Surrogate-model predictions

Ge-I, Bi on Ge's site next to Zn on Ge's site by ML-predicted HSE06 => binding energy with the Fermi level at the valence band's top 0.8 eV